ordered Ba1.5Ca0.5Si (Ibam), hydrogen at an interstitial site (H(i)), growth conditions giving the lowest defect formation energy by ML-r2SCAN with HSE06 band edges (remark: further charges may be stable) → formation energy with Fermi level in mid gap 0.32 eV